Estimates, from a fitted model

Columns: ML-estimated highest phonon frequency ω_max [wavenumbers]; ML-estimated bulk modulus [gigapascals]; ML-estimated volume per atom [Å³]; ML-estimated thermal conductivity k [W m⁻¹ K⁻¹]
monoclinic HfAs<sub>2</sub>O<sub>5</sub> (P2<sub>1</sub>/c): 898 34 15.69 2.57
monoclinic NiAsO<sub>3</sub> (C2/m): 834 100 11.55 5.4
Na2MnF6: 635 29 13.13 2.13
CdYO<sub>3</sub>: 616 140 14.25 5.8
FeCdBa<sub>2</sub>S<sub>5</sub>: 389 48 25.8 1.18
Ti3Ge2: 375 140 16.17 9.9
HoTi2O5: 759 160 11.77 2.25
MoGd<sub>6</sub>O<sub>12</sub>: 758 140 14.04 1.85
orthorhombic PdCuS<sub>2</sub> (Pmna): 381 90 17.72 4.93
Zr<sub>2</sub>Te<sub>7</sub>Br<sub>2</sub>O<sub>17</sub>: 787 32 17.08 1.14
HgC<sub>2</sub>N<sub>3</sub>: 2353 19 15.92 2.67
tetragonal TaRb<sub>3</sub>Ge<sub>8</sub> (I-42m): 300 32 27.3 3.57
Y<sub>0.992</sub>La<sub>0.008</sub>As<sub>0.99</sub>P<sub>0.01</sub>O<sub>4</sub>: 890 140 13.00 9.7
Al<sub>2</sub>Ca<sub>3</sub>O<sub>7</sub>: 759 150 11.54 3.89
Sr3ZnO4: 500 100 15.43 2.61
hexagonal MnCs<sub>2</sub>F<sub>9</sub> (P-62m): 662 13 17.95 0.86
RbN<sub>2</sub>: 2182 20 21.7 2.78
K<sub>0.2</sub>Rb<sub>0.8</sub>B<sub>5.67</sub>: 1207 120 11.27 33.0
K<sub>2</sub>Yb<sub>2</sub>PdC<sub>6</sub>Ni<sub>2</sub>: 1530 68 16.91 4.72
NbKSi<sub>3</sub>O<sub>9</sub>: 1153 64 14.20 2.38
Y<sub>2</sub>La<sub>2</sub>Ba<sub>4</sub>Sb<sub>2</sub>O<sub>15</sub>: 716 130 15.63 1.59
Li6EuAs3O9: 859 59 12.26 2.67
FeSr<sub>2</sub>SO<sub>6</sub>: 1036 100 12.69 2.29
trigonal P<sub>2</sub>Eu<sub>3</sub>S<sub>8</sub> (P-3m1): 544 40 24.0 1.43
CuH<sub>7</sub>C<sub>3</sub>ClO<sub>5</sub>F: 3448 20 10.15 1.84
Rb₂NaSc₀.₉₉Ti₀.₀₁Cl₆: 323 21 27.9 1.11
YbC2SeN3: 2130 34 16.82 3.78
TbMn<sub>0.77</sub>Ga<sub>0.23</sub>O<sub>3</sub>: 674 180 11.70 2.50
cubic Co<sub>7.86</sub>Fe<sub>1.14</sub>S<sub>8</sub> (Fm-3m): 372 120 14.31 6.3
EuRb<sub>2</sub>TeF<sub>8</sub>: 528 31 17.59 1.19
Cs<sub>5.6</sub>K<sub>0.4</sub>GaAs<sub>3</sub>: 250 18 39.5 0.403
Sr<sub>2</sub>Fe<sub>0.1</sub>Ni<sub>0.9</sub>Te<sub>0.91</sub>O<sub>6</sub>: 754 140 12.31 2.88